## Li2AgGa2 (R-3m)
ML-r²SCAN, from the Fermi surface results
average plasma frequency: 6.59 eV

## Zr2Ti3Ni4 (P21/c)
ML-DFT (r2SCAN) results
ω_p: 2.04 eV

## ZrMoGe3 (Cmcm)
ML-DFT (r2SCAN) results
ω_p: 2.57 eV

## BaMgInGa2 (I-4m2)
ML-DFT (r2SCAN) results
ω_p: 4.11 eV